Values estimated by a neural network for possibly hypothetical materials (not simulated directly):

[ML-r2SCAN with HSE06 band edges] Cr3Ge on Cd2SeTe(001) (remark: this method failed a lab check): hole barrier = 0.97 eV
[ML-r²SCAN] BaCuIrO6 (C2), at 300 K: tunnelling percent of conductivity = 6.1
[ML-r2SCAN+rVV10] Pb₄SnSe₅ (I4): zero point energy = 15.5 meV/atom
[ML-r2SCAN+rVV10] NbNiPt₂ (I4/mmm): interband ε2 (5 eV) = 9.1